Machine-learning estimates, not calculations

Task: estimate the surrogate r²SCAN+rVV10 result for cubic ZrO2 (111)/BaHCl (001).
Answer: work of interfacial separation 0.52 J m-2

Q: What does surrogate r²SCAN+rVV10 give for Au(111) on HfO2(110) (polar orthorhombic hafnia structure) (remark: this method failed a lab check: a work of adhesion's change between two substrates)?
A: The work of separation (WoS) is 1.03 J m-2.

Task: estimate the surrogate r²SCAN+rVV10 result for Fm-3m CoSi2(111) on R-3m Bi3Se4(0001).
Answer: work of interfacial separation 1.18 J m-2

Q: What does surrogate r²SCAN+rVV10 give for I41/amd Sn(100) on Pm-3m BaMoO3(100)?
A: The work of interfacial separation is 1.13 J m-2.

Q: What does surrogate r²SCAN+rVV10 give for Fm-3m YB12(110) on R-3 Mo3Te4(01-12)?
A: The work of interfacial separation is 1.32 J m-2.

Task: estimate the surrogate r²SCAN+rVV10 result for CaF2 (111)/SrTiO3 (100).
Answer: work of interfacial separation 0.62 J m-2

Task: estimate the surrogate r²SCAN+rVV10 result for VNi3 (112)/Ni3Sn4 (100).
Answer: work of interfacial separation 3.19 J m-2

Task: estimate the surrogate r²SCAN+rVV10 result for I4/mmm SrGa4(101) on P63/mmc WS2(0001) (remark: this method failed a lab check: work of separation).
Answer: work of interfacial separation 0.76 J m-2

Q: What does surrogate r²SCAN+rVV10 give for HfGe2 (021)/Ag2O3 (110) (remark: this method failed a lab check: work of separation)?
A: The work of interfacial separation is 5.58 J m-2.

Task: estimate the surrogate r²SCAN+rVV10 result for LaCd (100)/RbF (100) (remark: this method failed a lab check: work of separation).
Answer: work of interfacial separation 0.75 J m-2

Task: estimate the surrogate r²SCAN+rVV10 result for K2Se3 (110)/hexagonal ZnS (10-10) [4H polytype].
Answer: work of interfacial separation 0.41 J m-2

Q: What does surrogate r²SCAN+rVV10 give for YSi (001)/RuAl (100)?
A: The work of interfacial separation is 4.56 J m-2.

Task: estimate the surrogate r²SCAN+rVV10 result for TaB2 (10-11)/fcc Co (111).
Answer: work of interfacial separation 4.39 J m-2

Q: What does surrogate r²SCAN+rVV10 give for NiMnSb (110)/VRh3 (110)?
A: The work of interfacial separation is 3.71 J m-2.

Q: What does surrogate r²SCAN+rVV10 give for Sc(0001) on Ta2C(01−12) (anti-CdI2 structure) (remark: this method has passed no lab check, and failed one on pairs that react)?
A: The work of separation (WoS) is 3.62 J m-2.

Task: estimate the surrogate r²SCAN+rVV10 result for cubic TaN (100)/ScSb (100).
Answer: work of interfacial separation 1.28 J m-2

Task: estimate the surrogate r²SCAN+rVV10 result for hexagonal La (0001)/monoclinic MoO2 (010).
Answer: work of interfacial separation 2.98 J m-2

Task: estimate the surrogate r²SCAN+rVV10 result for TaGe2 (0001)/Mg2Sn (111) (remark: this method failed a lab check: work of separation).
Answer: work of interfacial separation 1.7 J m-2

Task: estimate the surrogate r²SCAN+rVV10 result for CoSi (100)/PbSe (100) (remark: this method failed a lab check: work of separation).
Answer: work of interfacial separation 1.41 J m-2

Task: estimate the surrogate r²SCAN+rVV10 result for TiGa3 (101)/ScNbO4 (010) (remark: this method failed a lab check: work of separation).
Answer: work of interfacial separation 1.03 J m-2

Task: estimate the surrogate r²SCAN+rVV10 result for P6/mmm NbAu2(10-11) on F-43m ScAuSn(110) (remark: this method failed a lab check: work of separation).
Answer: work of interfacial separation 2.88 J m-2

Q: What does surrogate r²SCAN+rVV10 give for Mo (110) on ε-TaN-type TaN (10−11) (remark: this method has passed no lab check, and failed one on pairs that react)?
A: The work of separation (WoS) is 4.12 J m-2.

Task: estimate the surrogate r²SCAN+rVV10 result for I4/mmm Ca4As2O(101) on Fm-3m PbS(100).
Answer: work of interfacial separation 0.98 J m-2

Q: What does surrogate r²SCAN+rVV10 give for Ag2O (100)/BaS (100)?
A: The work of interfacial separation is 1.76 J m-2.